At the ML-r2SCAN shifted to the HSE06 gap level, NaAlSi3O8 [P-1] shows an onset of direct absorption at 10 per μm of 8.75 eV.